Neither calculated nor measured, every value below is a machine-learned model's estimate of what the named method would find. Some random noise has been added.

With estimated HSE06, the neutral complex binding energy for a complex of a single Br atom replacing Ge and Ca substituting for Ge at nearest-neighbour separation in SiGe, ordered as zinc blende (the real alloy is random) is 2.1 eV.
The estimated r2SCAN data give the segregation energy (energy change on moving the dopant from inside the semiconductor to its most stable interface site) for N on the Ge sublattice where CoSi meets Ge(001) (remark: an idealized interface) as -1.8 eV.
Within the estimated HSE06 approximation, the defect binding energy (pair and separate parts all uncharged, positive means bound) for a complex of an interstitial Al atom and B substituting for Zr at nearest-neighbour separation in Hf0.5Zr0.5O2 in hafnia's polar orthorhombic form, with Hf and Zr in alternate (001) planes takes the value about 6.8 eV.
The table lists the estimated r2SCAN interfacial segregation energy for the Au_i defect at the RhSi/Ge(110) interface (remark: an idealized interface) as about -2.30 eV.
Result for Zn occupying one Te site directly beside one Cr atom in place of a host Te atom in monolayer MoTe2, estimated HSE06 level, pair binding strength (energy by which the neutral pair lies below its separate neutral constituents): 1.11 eV.
For Si containing the W interstitial attached to a single In3V defect (remark: all defects neutral), we find the estimated HSE06 binding energy of the added interstitial to be 1.67 eV.
The estimated r2SCAN prediction for the dopant segregation energy of a substitutional Ga atom at the interface of Ge(001) with an overlayer of Pt2Ga3 (relaxed from COD 7221119) (remark: an idealized interface) is -0.8 eV.
With estimated HSE06, the binding energy for the first-neighbour pair formed by Se on the Si sublattice and C substituting for Si in SiGe (F-43m) (remark: all defects neutral) is 0.3 eV.
